At the ML-r2SCAN+rVV10 level, the Bi(011̄2)/1L HfSe₂ junction shows an unrelaxed work of separation W_sep of 0.34 J m⁻². According to an ML model of a dielectric-dependent hybrid with spin–orbit coupling, β-AlIn0.5Ga0.5O3/β-Al0.25In0.5Ga1.25O3 on β-Al1.25In0.5Ga0.25O3(010) (remark: this method failed a lab check) has an E_c(second layer) - E_c(first layer) of -0.32 eV. According to ML-r2SCAN, a crystalline Ta₃NbC₄ gate electrode on a-Al₂O₃ (remark: a learned potential made the glass; this method failed a lab check) has a metal gate effective work function of 3.88 eV. According to ML-r2SCAN, the (150) surface of Sc₃RuSe₂ [Immm] has a work function of 3.42 eV. According to ML-r2SCAN+U, with HSE06's ε∞, Mn₃SeO₆ [R3̄] has a static ε_r of 12.9. According to ML-r2SCAN+rVV10, MgAu(110)/MgAl₂C₂(0001) (remark: this method failed a lab check) has a separation work of 1.16 J m⁻². According to ML-r2SCAN, calcium amide [P2₁/c] has a static ε_r of 7.9. According to ML-r2SCAN, Y₂ZnPtO₆ [C2/m] has an effective mass of a hole (m*_h) of 1.85 m₀. At the ML-r2SCAN level, Ca₅SiSn₄Mo₃O₂₀ [I4̄2m] shows a formation enthalpy of -2.44 eV/atom. At the ML-r2SCAN+rVV10 level, the Mg(101̄0)/1L PdS₂ junction shows an unrelaxed work of separation W_sep of 1.87 J m⁻². According to ML-r2SCAN, TiNiSb [F-43m] has an average linear thermal expansion coefficient at 300 K of 10.8 ppm/K. At the ML-r2SCAN level, Y2RhGe2 [P4/mbm] shows a formation enthalpy of -0.99 eV/atom. According to ML-HSE06, PbGe₂S₄ [P2₁/m] has an estimated electronic band gap of 1.70 eV. According to ML-HSE06 with spin–orbit coupling, the InAs/In₀.₆₈₇₅Ga₀.₃₁₂₅As₀.₇₅Sb₀.₂₅ heterojunction (substrate: InP(001)) (remark: this method failed a lab check) has an E_v(first layer) - E_v(second layer) of -0.25 eV. At the ML-HSE06 with spin–orbit coupling level, the Zn₀.₇₅Mg₀.₂₅O/Ga₀.₀₆₂₅Al₀.₉₃₇₅N heterojunction (substrate: GaN(101̄0)) (remark: this method failed a lab check) shows an E_c(second layer) - E_c(first layer) of 1.13 eV. At the ML-r2SCAN+rVV10 and HSE06 level, C₂H₁₀F₁₀N₂Bi₂ [C2/c] shows a static ε_r of 10.1.